Estimated by a model fitted to DFT

estimated hybrid DFT (HSE06) gives a sulfur–chlorine defect pair (S_C–Cl_C) in β-SiC a binding energy (isolated defects minus complex) for Cl_C^{•••} + S_C^{••} -> (Cl_C-S_C)^{•••••} of -2.46 eV. estimated hybrid DFT (HSE06) gives Re on Zr's site next to W on Hf's site in HfZrO4 (space group Pc) (an ordered alloy) a binding energy (isolated defects minus complex) for neutral pair from neutral constituents of 0.26 eV. ML-predicted hybrid DFT (HSE06) gives a carbon–molybdenum defect pair (C_i–Mo_Ga) in monoclinic Ga2O3 a binding energy (isolated defects minus complex) for Fermi energy at mid-gap of -0.5 eV. ML-hybrid DFT (HSE06) gives Zn on Al's site next to interstitial Ni in wurtzite AlN (space group P63mc) a binding energy (isolated defects minus complex) for Zn_Al′ + Ni_i^{••} -> (Zn_Al-Ni_i)^{•} of 1.62 eV. surrogate hybrid DFT (HSE06) predicts that Ag on Hf's site next to interstitial O in monoclinic HfO2 (space group P21/c) has a binding energy (isolated defects minus complex) for Ag_Hf′ + O_i^{×} -> (Ag_Hf-O_i)′ of 1.11 eV. ML-predicted hybrid DFT (HSE06) predicts that a vacancy of O next to interstitial F in alpha-quartz SiO2 (space group P3221) has a binding energy (isolated defects minus complex) for Vac_O^{••} + F_i′ -> (Vac_O-F_i)^{•} of 4.79 eV. surrogate hybrid DFT (HSE06) predicts that an iodine–gallium defect pair (I_O–Ga_Al) in theta-Al2O3 has a binding energy (isolated defects minus complex) for Ga_Al^{×} + I_O^{••} -> (Ga_Al-I_O)^{••} of 0.18 eV. ML-hybrid DFT (HSE06) gives a niobium–barium defect pair (Nb_Zr–Ba_Zr) in monoclinic ZrO2 a binding energy (isolated defects minus complex) for Ba_Zr′′ + Nb_Zr′ -> (Ba_Zr-Nb_Zr)′′′ of -0.23 eV. ML-hybrid DFT (HSE06) gives a silicon–selenium defect pair (Si_As–Se_As) in zinc-blende GaAs a binding energy (isolated defects minus complex) for Fermi energy at the valence band edge of 0.28 eV. ML-hybrid DFT (HSE06) gives F on N's site next to interstitial N in wurtzite GaN (space group P63mc) a binding energy (isolated defects minus complex) for F_N^{×} + N_i′ -> (F_N-N_i)′ of 2.24 eV.